# Learned estimates of DFT results for possibly hypothetical materials

InSnTe₃ homobilayer by ML-r²SCAN+rVV10 (remark: this method failed a lab check) -> work of separation 0.30 J/m2
CoCl₃ homobilayer by ML-r²SCAN+rVV10 (remark: this method failed a lab check) -> work of separation 0.21 J/m2